Read every value below as a machine-learned estimate of what the stated method would give, not as a calculation or measurement. Some random noise has been added.

For the interface segregation energy (referenced to the dopant inside the semiconductor, negative if the best interface site attracts it) of Hf at an interstitial site at the plane of contact between TaYO4 and Si (100) (remark: an idealized interface; a learned potential made the glass), ML-predicted DFT-r2SCAN yields -1.69 eV.
The ML-predicted r2SCAN+rVV10 film-substrate work of separation (including relaxation, with the impurity remaining on the surface where it is more stable) for the Ta (110)/M′-fergusonite-structured YTaO4 (010) stack with F at 0.57 monolayer coverage between the layers (remark: this method failed a lab check: a work of adhesion's change between two substrates) is about 1.2 J/m^2.
Density functional theory with ML-predicted DFT-r2SCAN puts the relaxed work of adhesion for the Tl (0001)/SiO2 (001) (α-cristobalite type) stack with 2.5e14 N atoms per square centimetre between the layers (remark: not checked against measurements) at about 1.7 J/m^2.
The short answer is that the ML-predicted DFT-r2SCAN segregation energy per atom (most stable interface position minus a position inside the semiconductor) for S substituting for Si sitting between the PdGe (MnP type) film and the Si (100) surface (remark: an idealized interface) is -2.6 eV.
ML-predicted DFT-r2SCAN predicts the bulk-to-interface transfer energy (dopant energy at the best interface site minus that in the semiconductor) for an extra Al atom between lattice sites at the interface of SiGe (110) with an overlayer of LaGe (remark: an idealized interface) to be about -2.6 eV.
Evaluating the binding energy (positive if they attract) (between neutral defects) for interstitial Cl next to interstitial Cr in diamond cubic Si (Fd-3m) with ML-predicted DFT-HSE06 gives 0.4 eV.
Our ML-predicted r2SCAN+rVV10 estimate of the relaxed separation work for a layer of Cu (001) on a substrate of TiSi-terminated Mn5Si3-structured Ti5Si3 (10-11) with H at a coverage of 0.84 ML sandwiched between them (remark: this method has passed no lab check, and failed one on pairs that react) is about 2.3 J/m^2.
In this work, the binding energy of the complex (neutral defects, positive means attraction) for the molybdenum-hydrogen pair (Mo_Ga–H_i) in zinc-blende GaSb at the ML-predicted DFT-HSE06 level is 1.7 eV.
Density functional theory with ML-predicted DFT-HSE06 puts the binding energy (positive if they attract) (between neutral defects) for the Hf–Pd complex (Hf_i–Pd_B) in BN (No. 216) at 4.0 eV.
Modelling Ru (0001) deposited over B at a coverage of 0.43 ML on HfO2 (-111) (baddeleyite type) (remark: this method failed a lab check: a work of adhesion's change between two substrates) with ML-predicted r2SCAN+rVV10, one finds that the interfacial work of separation (both surfaces relaxed, impurity retained by the one that binds it more strongly) is 2.16 J/m^2.
The ML-predicted DFT-r2SCAN result for the work of separation of W (110) on N-terminated TaN (11-21) (ε-TaN type) with an amount of Cl equivalent to 0.45 ML trapped beneath the film (remark: not checked against measurements) is about 0.09 J/m^2.
The ML-predicted DFT-HSE06 prediction for the binding energy (positive if they attract) (between neutral defects) of the Co_i-Hf_i associate in silicon-I is 1.6 eV.
Density functional theory with ML-predicted DFT-HSE06 puts the E_bind (neutral pair from neutral constituents, positive means attraction) for an O–Bi defect pair (O_N–Bi_N) in zincblende BN at -0.6 eV.
When an interface holding 0.83 ML of S between Ba (110) and tungsten carbide-structured MoC (10-10) (remark: this method has passed no lab check, and failed one on pairs that react) is treated with ML-predicted r2SCAN+rVV10, the work of separation is about 1.2 J/m^2.
Note on an extra N atom between lattice sites attached to the vacancy-centred Al2V cluster in diamond-cubic germanium (Fd3̄m, No. 227): capture energy (drop in energy on adding one neutral interstitial to the neutral cluster) with ML-predicted DFT-HSE06 is 4.85 eV.
Property: relaxed separation work; system: the CuZn (110)/Co2Si-structured Ni2Si (210) stack with 4.0 atoms/nm² of F between the layers (remark: this method has passed no lab check, and failed one on pairs that react); ML-predicted r2SCAN+rVV10 value: 1.9 J/m^2.
For the (Ba_Hf–Sᵢ) defect complex in zircon-type HfO₄Si, the binding energy (positive if they attract) (between neutral defects) expected from ML-predicted DFT-HSE06 is 2.93 eV.
The pairing energy for neutral pair from neutral constituents (> 0 is attractive) obtained with ML-predicted DFT-HSE06 for the (Se_O + Zn_i) complex in ceria (CeO2) is 0.4 eV.
